Surrogate-model predictions

At the surrogate r2SCAN+rVV10 level, Zr2InN(0001) [P63/mmc] grown on Ba3SnO(100) [Pm-3m] shows a W_sep of 1.7 J/m^2. At the surrogate r2SCAN+rVV10 level, Fd-3m SrPd2(100) on Pnma Ba3GeO(010) (remark: this method failed a lab check: work of separation) shows a W_sep of 1.3 J/m^2. According to surrogate r2SCAN+rVV10, MoSi2(001) [I4/mmm] grown on SrHfO3(001) [Pnma] (remark: this method failed a lab check: work of separation) has a W_sep of 1.8 J/m^2. According to surrogate r2SCAN+rVV10, Mg3Sb2(10-11) [P-3m1] grown on PbI2(0001) [P63mc] has a W_sep of 0.2 J/m^2. According to surrogate r2SCAN+rVV10, SrPd2(100) [Fd-3m] grown on Be(0001) [P63/mmc] has a W_sep of 2.9 J/m^2. At the surrogate r2SCAN+rVV10 level, Nb2GaC(10-10) [P63/mmc] grown on Nb2B3(010) [Cmcm] shows a W_sep of 3.9 J/m^2. According to surrogate r2SCAN+rVV10, Pt3Ge(101) [I4/mcm] grown on Fe(110) [Im-3m] has a W_sep of 4.1 J/m^2. According to surrogate r2SCAN+rVV10, TaIrTe4(001) [Pmn21] grown on Li2S(110) [Fm-3m] (remark: this method failed a lab check: work of separation) has a W_sep of 0.3 J/m^2. At the surrogate r2SCAN+rVV10 level, NbAs(103) [I41md] grown on NiSi(001) [Pnma] shows a W_sep of 2.6 J/m^2. At the surrogate r2SCAN+rVV10 level, SrHfO3(010) [Pnma] grown on ZnRh2O4(110) [Fd-3m] shows a W_sep of 1.9 J/m^2. According to surrogate r2SCAN+rVV10, AsS2(100) [P21] grown on Rb2S3(110) [Cmc21] has a W_sep of 0.4 J/m^2. At the surrogate r2SCAN+rVV10 level, a Ca(001)/HfSiO4(101) stack (remark: this method failed a lab check: a work of adhesion's change between two substrates) shows a W_sep of 1.6 J/m^2. According to surrogate r2SCAN+rVV10, Pm-3m YbHg(110) on I4/mmm Pr2O2Te(103) (remark: this method failed a lab check: work of separation) has a W_sep of 1.2 J/m^2. According to surrogate r2SCAN+rVV10, Ag2F(01-11) [P-3m1] grown on Mo3Ge(111) [Pm-3n] has a W_sep of 2.8 J/m^2. According to surrogate r2SCAN+rVV10, Ti5Te4(100) [I4/m] grown on TlI(010) [Cmcm] (remark: this method failed a lab check: work of separation) has a W_sep of 0.2 J/m^2. According to surrogate r2SCAN+rVV10, NdSF(001) [P4/nmm] grown on Cu2CdSiTe4(001) [I-42m] has a W_sep of 0.4 J/m^2. According to surrogate r2SCAN+rVV10, Co(0001) on TiSi-ended Ti5Si3(10−11) (Mn5Si3 structure) (remark: this method has passed no lab check, and failed one on pairs that react) has a W_sep of 3.8 J/m^2. According to surrogate r2SCAN+rVV10, Nb(111) [Im-3m] grown on Ge(110) [Fd-3m] (remark: this method failed a lab check: work of separation) has a W_sep of 3.8 J/m^2. According to surrogate r2SCAN+rVV10, VRh3(100) [Pm-3m] grown on Si3Ge(110) [P-4m2] [diamond structure (100)] (remark: this method failed a lab check: work of separation) has a W_sep of 4.6 J/m^2. According to surrogate r2SCAN+rVV10, MgF2(110) [P42/mnm] grown on AgGaSe2(101) [I-42d] has a W_sep of 0.5 J/m^2. According to surrogate r2SCAN+rVV10, GdAlO3(100) [Pnma] grown on BiAlO3(11-20) [R3c] has a W_sep of 3.3 J/m^2. According to surrogate r2SCAN+rVV10, ScRh3(100) [Pm-3m] grown on PtGeSe(010) [Pca21] (remark: this method failed a lab check: work of separation) has a W_sep of 2.6 J/m^2. At the surrogate r2SCAN+rVV10 level, WN(0001) [P-6m2] grown on RbDyO2(10-14) [R-3m] (remark: this method failed a lab check: work of separation) shows a W_sep of 1.7 J/m^2. At the surrogate r2SCAN+rVV10 level, Fm-3m Co(110) on Pm-3m TmTl(110) shows a W_sep of 3.1 J/m^2. According to surrogate r2SCAN+rVV10, NdHg(110) [Pm-3m] grown on Ni3C(10-14) [R-3c] has a W_sep of 3.2 J/m^2. According to surrogate r2SCAN+rVV10, Cmcm YGe3(021) on F-43m GaAs(110) (remark: this method failed a lab check: work of separation) has a W_sep of 1.1 J/m^2. At the surrogate r2SCAN+rVV10 level, Cu3Sn(100) [Pmmn] grown on ThIr5(0001) [P6/mmm] shows a W_sep of 3.9 J/m^2. At the surrogate r2SCAN+rVV10 level, P6/mmm ZrB2(10-11) on R-3m AgInO2(01-12) (remark: this method failed a lab check: work of separation) shows a W_sep of 2.5 J/m^2. According to surrogate r2SCAN+rVV10, HfS2(0001) [P-3m1] grown on Sb2Te2Se(0001) [R-3m] has a W_sep of 0.2 J/m^2. According to surrogate r2SCAN+rVV10, MoSi2(101) [I4/mmm] grown on GdGaO3(100) [Pnma] (remark: this method failed a lab check: work of separation) has a W_sep of 1.5 J/m^2. According to surrogate r2SCAN+rVV10, Mo5Ge3(110) [I4/mcm] grown on LiI(110) [Fm-3m] (remark: this method failed a lab check: work of separation) has a W_sep of 0.7 J/m^2. According to surrogate r2SCAN+rVV10, Pm-3m Ti3AlC(100) on I4/mmm Mn2Au(001) has a W_sep of 3.2 J/m^2.